Properties predicted by machine learning for real and hypothetical materials (not first-principles results).

Calculations on VPt₈ (space group I4/mmm, #139) with ML-r2SCAN yield a mean sound velocity v_m of 2.42 km/s.